## InP(100) with a CoAl overlayer
ML-r2SCAN results
interfacial energy σ: 1.2 J/m^2

## scandium telluride (Sc5Te8) [C2/m, monoclinic]
ML-r2SCAN results
electron-phonon resistivity at 300 K: 63 micro-ohm cm